compound, symmetry, theory, shear modulus G [GPa]
Be3Ga6Ni2Sn4O22, Fd-3m, ML-r2SCAN, 98